Crystal	Method	Result
Ga0.125Al0.875As–Al0.875In0.125P heterointerface on GaAs(001)	ML-HSE06 + SOC	estimated Eg(Al0.875Ga0.125As) 2.0 eV
CdSe0.1875S0.8125–Al0.125In0.875P heterointerface on GaAs(110)	ML-HSE06 + SOC	estimated Eg(CdS0.8125Se0.1875) 1.9 eV
ZnO–Al0.875In0.125N heterointerface on ZnO(0001)	ML-HSE06 + SOC	estimated Eg(ZnO) 2.5 eV
InP0.4375As0.5625–In0.6875Al0.125Ga0.1875As heterointerface on InP(001)	ML-HSE06 + SOC	estimated Eg(InAs0.5625P0.4375) 0.8 eV